Neural-network predictions for real and hypothetical materials (not simulated directly):

[ML-r2SCAN+rVV10] ScSb (100) [Fm-3m] on top of ZnTe (110) [F-43m] (remark: this method failed a lab check): work of separation = 0.39 J/m²
[ML-r2SCAN+rVV10] VN (100) [Fm-3m] on top of GeS (100) [Pnma] (remark: this method failed a lab check): work of separation = 0.68 J/m²